Properties predicted by machine learning.

[ML-r²SCAN] cubic Zr [Im-3m, #229], isolated Zn solute atom: enthalpy of dissolution of the solute from its elemental form = -0.2 eV
[ML-r²SCAN] fcc Rh, isolated Ti solute atom: enthalpy of dissolution of the solute from its elemental form = -2.7 eV
[ML-r²SCAN] hexagonal Ag [P6_3/mmc, #194], isolated Sn solute atom: enthalpy of dissolution of the solute from its elemental form = 0.0 eV
[ML-r²SCAN] hexagonal Ta [P6_3/mmc, #194], isolated Cu solute atom: enthalpy of dissolution of the solute from its elemental form = 0.6 eV
[ML-r²SCAN] cubic Pt [Fm-3m, #225], isolated Mo solute atom: enthalpy of dissolution of the solute from its elemental form = -1.8 eV
[ML-r²SCAN] Ru [P63/mmc], dilute Ga solute: enthalpy of dissolution of the solute from its elemental form = -0.1 eV
[ML-r²SCAN] cubic Ir [Im-3m, #229], isolated Sc solute atom: enthalpy of dissolution of the solute from its elemental form = -2.6 eV